Surrogate-model predictions

estimated r2SCAN+rVV10 predicts that tetragonal Zr3Te(110) on cubic TiIr3(100) has a work of separation per unit area of 5.8 J/m².
estimated r2SCAN+rVV10 predicts that orthorhombic K2PtS2(011) on tetragonal Pr2O2Te(101) has a work of separation per unit area of 0.6 J/m².
estimated r2SCAN+rVV10 gives monoclinic NbAs2(10-1) on β′-TaRu(110) a work of separation per unit area of 3.4 J/m².
estimated r2SCAN+rVV10 gives Cu(001)/TaN-terminated Ta2N(10−11) (remark: this method has passed no lab check, and failed one on pairs that react) an interface separation energy of 2.7 J/m².
estimated r2SCAN+rVV10 predicts that orthorhombic LaOS(201) on hexagonal MoTe2(0001) has a work of separation per unit area of 0.3 J/m².
estimated r2SCAN+rVV10 predicts that fcc Pt(110) on tetragonal Ta2B(211) has a work of separation per unit area of 5.7 J/m².
estimated r2SCAN+rVV10 predicts that Ti(0001)/B-terminated VB2(0001) (remark: this method has passed no lab check, and failed one on pairs that react) has an interface separation energy of 8.1 J/m².
estimated r2SCAN+rVV10 predicts that orthorhombic PdSi(011) on hexagonal LaCu2(0001) has a work of separation per unit area of 2.7 J/m².
estimated r2SCAN+rVV10 predicts that hexagonal Ti(0001) on NaTl-type LiGa(110) has a work of separation per unit area of 2.7 J/m².
estimated r2SCAN+rVV10 gives Ba(110)/N-terminated tungsten carbide-type TaN(10−12) (remark: this method has passed no lab check, and failed one on pairs that react) an interface separation energy of 2.2 J/m².
estimated r2SCAN+rVV10 predicts that P63/mmc Pt2B(0001) on F-43m HoNiSb(110) (remark: this method failed a lab check: work of separation) has a work of separation per unit area of 2.9 J/m².
estimated r2SCAN+rVV10 gives orthorhombic Cr3C2(100) on cubic ErAuSn(110) (remark: this method failed a lab check: work of separation) a work of separation per unit area of 3 J/m².
estimated r2SCAN+rVV10 predicts that hexagonal WC(10-10) on hexagonal Hf3Al3C5(0001) has a work of separation per unit area of 4.4 J/m².
estimated r2SCAN+rVV10 gives CoAl(110)/YPO4(100) (remark: this method failed a lab check: a work of adhesion's change between two substrates) an interface separation energy of 0.8 J/m².
estimated r2SCAN+rVV10 predicts that orthorhombic Pd3S(111) on hexagonal Hf(0001) has a work of separation per unit area of 4.4 J/m².
estimated r2SCAN+rVV10 predicts that tetragonal MoO2(101) on tetragonal TiAl3(101) has a work of separation per unit area of 3.4 J/m².